Crystal & Space group & System & Theory & Ionization energy [eV] \\
\hline
IO9W2Y & C2/c, #15 & (001) facet & ML-r²SCAN+rVV10 & 7.39 \\
Cu2LaO2 & I4_1/amd, #141 & (112) facet & ML-DFT (r2SCAN) & 4.06 \\
KIn3S5 & P2/m & (100) surface & ML-DFT (r2SCAN) & 5.64 \\
FSnTe & C2/m, #12 & (111) facet & ML-r²SCAN+rVV10 & 5.25 \\